Calculated results with some random noise added

orthorhombic Si2N2O (space group Cmc21, No. 36), diffusion of interstitial Ti, orthorhombic, 2+ charge state, unpaired electrons: 2 by approximate r2SCAN => energy barrier for migration along [0 0 1] 0.85 eV